Estimated by a model fitted to DFT

{"compound": "monoclinic HfO2", "system": "Be_Hf-Ta_Hf complex", "method": "ML-predicted HSE06", "binding energy of the complex formed via Be_Hf(-2) + Ta_Hf(-1) → Be_Hf–Ta_Hf(-3) [eV]": -0.13}
{"compound": "alpha-Al2O3", "space_group": "R-3c", "system": "Sn at a site normally held by Al directly beside C substituting for Al", "method": "ML-predicted HSE06", "pair binding energy for a Fermi level at mid-gap [eV]": 0.37}
{"compound": "hexagonal GaN", "system": "substitutional S on the N sublattice beside a P atom occupying a Ga site", "method": "ML-estimated HSE06", "binding energy for P_Ga(+2) + S_N(+1) → P_Ga–S_N(+3) [eV]": -1.3}
{"compound": "monoclinic ZrO2", "space_group": "P21/c", "system": "complex of substitutional barium on the zirconium sublattice and sulfur on the oxygen site", "method": "ML-estimated HSE06", "binding energy of the +4 complex [eV]": 3.3}